{"formula": "Pd2PtAu6", "sg": "C2/m", "xc": "ML-r²SCAN", "Drude plasma energy ħΩ_p [eV]": 5.87}
{"formula": "bilayer V3IrSe8", "xc": "ML-r²SCAN+rVV10", "remark": "this method failed a lab check", "work of adhesion [J/m2]": 0.368}
{"formula": "ZrW15B16(001) surface", "sg": "C2", "xc": "ML-r²SCAN", "surface energy γ [J/m2]": 2.77}
{"formula": "amorphous Al45As37Y18 oxide", "xc": "ML-HSE", "remark": "a learned potential made the glass", "estimated energy gap including band tails [eV]": 4.99}
{"formula": "CaP6N12H4", "sg": "Cmce", "xc": "ML-r²SCAN", "remark": "without LO-TO splitting", "highest-frequency Γ mode without LO–TO splitting [1/cm]": 3427}
{"formula": "Ba4AgInSe6", "sg": "P-1", "case": "V_Ba migration, ion charge: 2, path: the easiest", "xc": "ML-HSE06 on a learned potential's paths", "migration energy barrier [eV]": 0.95}
{"formula": "AgGe glass (atomic ratio Ag:Ge = 85:15)", "xc": "ML-r²SCAN with HSE06's shift", "remark": "a learned potential made the glass; this method failed a lab check", "estimated Eg (Tauc) [eV]": 1.90}
{"formula": "LiCdI3", "sg": "P-3", "xc": "ML-r²SCAN and r²SCAN+rVV10", "total (electronic + ionic) dielectric constant": 10.1}
{"formula": "Gd2ZrFe3C3O20", "sg": "P2_1", "xc": "ML-r²SCAN+U, with HSE06's ε∞", "total (electronic + ionic) dielectric constant": 10.6}
{"formula": "Ti3Pt on top of Ge(110)", "xc": "ML-r²SCAN with HSE06 band edges", "remark": "this method failed a lab check", "electron injection barrier [eV]": 0.50}
{"formula": "Bi2ZnCrO6", "sg": "Cm", "xc": "ML-r²SCAN+U", "shear modulus [GPa]": 33.6}
{"formula": "Al27.7P8.8O63.5 glass", "xc": "ML-r²SCAN with HSE06's shift", "remark": "a learned potential made the glass; this method failed a lab check", "estimated Eg (Tauc) [eV]": 6.30}
{"formula": "NiUO4", "sg": "R3m", "xc": "ML-r²SCAN", "shear modulus [GPa]": 53}
{"formula": "Mg7Ag5Pd4", "sg": "Cmcm", "xc": "ML-r²SCAN", "estimated energy gap [eV]": 0.00}
{"formula": "amorphous Ta0.9Al0.1O2.4 on GaSb", "xc": "ML-r²SCAN with hybrid band edges", "remark": "a learned potential made the glass; this method failed a lab check", "conduction band offset Ec(Ta0.9Al0.1O2.4) − Ec(GaSb) [eV]": 1.34}
{"formula": "Tl(0001) on a layered boron nitride-type BN(0001) substrate", "xc": "ML-r²SCAN+rVV10 with HSE06 band edges", "electron injection barrier [eV]": 2.32}
{"formula": "Sr2Sc2O5(001) surface", "sg": "Pnna", "xc": "ML-r²SCAN", "surface energy γ [J/m2]": 1.14}
{"formula": "NaLaMo2O8", "sg": "I-4", "case": "V_O migration, ion charge: -2, path: the easiest", "xc": "ML-r²SCAN+rVV10 on a learned potential's paths", "migration energy barrier [eV]": 0.65}
{"formula": "LaNpF6", "sg": "Imm2", "xc": "ML-r²SCAN", "ε∞": 2.80}
{"formula": "VIr3 on 3C-SiC(110)", "xc": "ML-r²SCAN", "interfacial energy [J/m2]": 2.12}
{"formula": "Ti2P4Se6O27F10(112) surface", "sg": "P4/nmm", "xc": "ML-r²SCAN+rVV10", "surface energy γ [J/m2]": 0.28}
{"formula": "In7AlP8", "sg": "F-43m", "case": "Ca on In's site, in the growth that favours it most", "xc": "ML-r²SCAN+rVV10 with HSE06 band edges", "remark": "further charges may be stable", "defect formation energy E^f for a mid-gap Fermi level [eV]": 1.68}
{"formula": "Tl2MnAs4S8(001) surface", "sg": "P-1", "xc": "ML-r²SCAN+rVV10", "E_vac − E_VBM [eV]": 4.93}
{"formula": "rhombohedral RbTbSe2(0001)/cubic GaAs(111)B heterojunction, lattice match 2", "xc": "ML-r²SCAN+rVV10 with HSE06 band edges", "remark": "4f levels left out", "valence band offset Ev(RbTbSe2) − Ev(GaAs) [eV]": -1.07}
{"formula": "Zr8Cu8Si9Sn3(0001) surface", "sg": "P-3", "xc": "an ML model of the study of adsorption in HSE06+D4 (starting from r²SCAN's structures)", "OH adsorption energy (HSE06+D4) [eV]": 0.24}
{"formula": "La27.4P6Al4.1O62.4 glass", "xc": "ML-r²SCAN", "remark": "a learned potential made the glass", "low-frequency dielectric constant": 20.3}
{"formula": "amorphous Ga56Mo44", "xc": "ML-r²SCAN", "remark": "a learned potential made the glass", "energy of formation from the elements [eV atom⁻¹]": 0.10}
{"formula": "Cs2H2SiP4O14", "sg": "P-1", "xc": "ML-r²SCAN", "shear modulus [GPa]": 18.1}
{"formula": "Ca0.5Pb0.5SnO3/BiAl0.25Sc0.75O3 on KTaO3(001)", "xc": "an ML model of a dielectric-dependent hybrid with spin–orbit coupling", "remark": "this method failed a lab check", "conduction band offset Ec(BiAl0.25Sc0.75O3) − Ec(Ca0.5Pb0.5SnO3) [eV]": 0.08}
{"formula": "amorphous Ti86Nb8Cr6 oxide", "xc": "ML-r²SCAN+rVV10", "remark": "a learned potential made the glass", "energy of formation from the elements [eV atom⁻¹]": -3.19}
{"formula": "Li4MgN2", "sg": "R-3m", "xc": "ML-r²SCAN", "effective mass of holes [mₑ]": 1.56}
{"formula": "MnHf2Fe2", "sg": "I4/mmm", "xc": "ML-r²SCAN", "estimated energy gap [eV]": 0.00}